Estimated by a model fitted to DFT

crystal, method, remark, result
CuCrO2(1-102) on a SrO(100) substrate, estimated r2SCAN+rVV10, -, work of interfacial separation 0.72 J m⁻²
V8N(100) on an YNiSb(100) substrate, estimated r2SCAN+rVV10, this method failed a lab check: work of separation, work of interfacial separation 3.03 J m⁻²
K2S(111) on a hexagonal CdSe(0001)A substrate, estimated r2SCAN+rVV10, -, work of interfacial separation 0.43 J m⁻²
Pd3B(001) on a LaRhO3(001) substrate, estimated r2SCAN+rVV10, this method failed a lab check: work of separation, work of interfacial separation 2.38 J m⁻²
Zr2Se(010) on a Cu(111) substrate, estimated r2SCAN+rVV10, -, work of interfacial separation 2.72 J m⁻²
Ca(001)–Zr-terminated SrZrO3(010) interface, estimated r2SCAN+rVV10, this method failed a lab check: a work of adhesion's change between two substrates, work of separation (WoS) 1.11 J m⁻²
ZrRu(100) on a SnTe(100) substrate, estimated r2SCAN+rVV10, this method failed a lab check: work of separation, work of interfacial separation 3.24 J m⁻²
MgSb2O6(100) on a BeO2H2(001) substrate, estimated r2SCAN+rVV10, -, work of interfacial separation 1.57 J m⁻²